Machine-learning estimates, not calculations

We ran surrogate r²SCAN+rVV10 on a Ta$_2$Se (001)/BiO$_2$ (11$\bar{1}$) stack (remark: this method failed a lab check: work of separation) and found that its work of separation is 0.43 J/m². When a CrB (111)/K$_2$Te (110) stack is calculated with surrogate r²SCAN+rVV10 (remark: this method failed a lab check: work of separation), the work of separation is 0.81 J/m². When a TiRu (110)/CsAuCl$_3$ (112) stack is calculated with surrogate r²SCAN+rVV10 (remark: this method failed a lab check: work of separation), the work of separation is 2.48 J/m². When a BaF$_2$ (110)/CaSe (100) stack is calculated with surrogate r²SCAN+rVV10, the work of separation is 0.66 J/m².